KBe2MoF8 (11-20) (R-3), from the bulk band edges by ML-r2SCAN+U → ionization potential 7.56 eV
CaTi4O9 (201) (Pmmn), from the bulk band edges by ML-HSE06 → ionization potential 7.94 eV
Sr2ZrTe4 (111) (Fm-3), from the bulk band edges by ML-r2SCAN → ionization potential 4.29 eV
ScCuS2 (P212121), (001) surface, from the bulk band edges by ML-r2SCAN → ionization potential 5.66 eV